Machine-learning estimates, not calculations

Compound	Space group	System	Functional	Result
4H-carborundum	-	yttrium-on-carbon substitution complexed with vanadium in an interstitial position	ML-predicted HSE	binding energy for neutral pair from neutral constituents (> 0 is attractive) 2.12 eV
bulk 2H-WSe2	-	complex of Ga at a site normally held by W and a vacancy on the W sublattice at nearest-neighbour separation	surrogate HSE06	fixed-charge binding energy for Ga_W(-1) + v_W(-1) → Ga_W–v_W(-2) 0.7 eV
bixbyite Y2O3	-	Ta at an Y site beside substitutional Be on the Y sublattice	ML-HSE06	energy lowering upon pairing, Be_Y(-1) + Ta_Y(+2) → Be_Y–Ta_Y(+1) 0.98 eV
β-Si3N4	P63/m	Lu_Si-P_Si complex	ML-HSE06	reaction energy gain for Lu_Si(0) + P_Si(+1) → Lu_Si–P_Si(+1) 0.55 eV
zinc-blende GaAs	-	N at a site normally held by As as a nearest neighbour of F on the As sublattice	ML-HSE06	binding energy (positive if they attract) (between neutral defects) 0.5 eV
monoclinic ZrO2	-	P_Zr-Se_O complex	ML-HSE06	charge-conserving binding energy for P_Zr(+1) + Se_O(+4) → P_Zr–Se_O(+5) 1.13 eV
cubic BN	-	1NN complex of the F interstitial with Li substituting for B	estimated HSE06	binding energy (positive if they attract) (Li_B(0) + F_i(+1) → Li_B–F_i(+1)) 2.58 eV
β-Ga2O3	C2/m	complex of substitutional Mo on the Ga sublattice and a Cr atom at an interstitial site	ML-HSE06	stabilization energy of the pair in Mo_Ga(0) + Cr_i(+1) → Mo_Ga–Cr_i(+1) 0.45 eV
monoclinic HfO2	P21/c	Cd at a site normally held by Hf paired with Sr occupying one Hf site at nearest-neighbour distance	ML-HSE06	complex binding energy with E_F at the conduction band's bottom -0.66 eV
InGaZnO4	P2/m	Mg on Ga's site next to Si on Ga's site, an ordered alloy	ML-HSE06	binding energy (positive if they attract) (Mg_Ga(0) + Si_Ga(+1) → Mg_Ga–Si_Ga(+1)) 0.25 eV
silicon	-	silver on the silicon site paired with a cobalt atom at an interstitial site	ML-HSE06	binding energy associated with Ag_Si(-1) + Co_i(+1) → Ag_Si–Co_i(0) 1.1 eV
α-quartz SiO2	-	Na on Si's site next to P on Si's site	surrogate HSE06	pair binding energy (Na_Si(-1) + P_Si(+1) → Na_Si–P_Si(0)) 2.07 eV
cubic CdTe	-	Ca_Cd-Nb_Cd pair	estimated HSE06	binding energy of the +1 complex 0.07 eV
cubic diamond (C)	-	S_C-Na_i complex	ML-HSE06	neutral binding energy 2.63 eV
rutile GeO2	P42/mnm	O vacancy and Zn substituting for Ge side by side	ML-predicted HSE06	binding energy in the neutral charge state 5.57 eV
rutile SnO2	-	nearest-neighbour configuration of one K atom in an interstitial position and Si occupying one Sn site	ML-HSE06	equilibrium binding energy at the conduction band's bottom 0.38 eV
tetragonal SrTiO3	I4/mcm	first-neighbour pair formed by one Ge atom in place of a host Ti atom and a single N interstitial	ML-estimated HSE06	binding energy (positive if they attract) (between neutral defects) -0.02 eV
wurtzite ZnO	-	O on Zn's site next to interstitial Fe	ML-HSE06	complex binding energy for total charge 0 3.72 eV
zinc-blende AlAs	-	Ta on Al's site next to a vacancy of As	estimated HSE06	E_B (neutral) 1.66 eV
anatase TiO2	-	Ge on Ti's site next to S on O's site	estimated HSE06	defect-pair binding energy for Ge_Ti(0) + S_O(+8) → Ge_Ti–S_O(+8) 0.35 eV
germanium	-	O interstitial next to a single Be interstitial	estimated HSE06	charge-neutral pair binding energy 0.67 eV
wurtzite GaN	-	nearest-neighbour pair of Be at an interstitial site and one Cl atom in an interstitial position	ML-predicted HSE06	binding energy, neutral complex from neutral partners 2.23 eV
bixbyite In2O3	-	1NN complex of Zn occupying one In site with interstitial Li	surrogate HSE06	binding energy at E_F = the conduction band's bottom 0.78 eV
zircon-type HfSiO4	-	C replacing an O atom beside B in place of one Si atom	ML-estimated HSE06	fixed-charge binding energy (q = 0) 1.75 eV
2H-MoS2	-	N interstitial as a nearest neighbour of a single Fe interstitial	ML-estimated HSE06	equilibrium binding energy at the valence band's top 0.39 eV
zinc-blende SiGe	-	Al replacing a Si atom next to Cr in place of one Si atom, an ordered alloy	ML-HSE06	E_B (neutral) 0.39 eV
zinc-blende ZnTe	-	Na_i defect as a nearest neighbour of Sn on the Zn sublattice	ML-HSE06	binding energy (positive if they attract) (Sn_Zn(+2) + Na_i(+1) → Sn_Zn–Na_i(+3)) -0.6 eV
ceria (CeO2)	-	Fe_Ce-Fe_Ce complex	ML-predicted HSE06	complex binding energy for total charge -2 0.27 eV
CaF2	Fm-3m	nearest-neighbour pair of the K_Ca substitutional defect and H at an interstitial site	ML-estimated HSE06	binding energy (Fermi level at mid-gap) 0.89 eV
Hf0.5Zr0.5O2 in hafnia's polar orthorhombic form, with Hf and Zr in alternate (001) planes	-	Li replacing a Hf atom paired with Mg on the Hf site	estimated HSE06	reaction energy gain for Li_Hf(-3) + Mg_Hf(-2) → Li_Hf–Mg_Hf(-5) -0.75 eV
zinc-blende ZnSe	-	complex of Al on the Zn site and substitutional W on the Zn sublattice	estimated HSE06	binding energy (Fermi level at the valence band's top) -0.6 eV
zinc-blende GaP	-	Zn on Ga's site next to interstitial Cr	ML-predicted HSE06	binding energy of the pair in charge state 0 0.65 eV